Surrogate-model predictions

## Nb2C (201) (Pnma)/SrCO3 (001) (Pnma) junction
ML-predicted r2SCAN+rVV10 results
remark: this method failed a lab check: work of separation
work of separation: 1.47 J m-2

## Ni2B (101) (I4/mcm)/SrTe (100) (Fm-3m) junction
ML-predicted r2SCAN+rVV10 results
remark: this method failed a lab check: work of separation
work of separation: 1.25 J m-2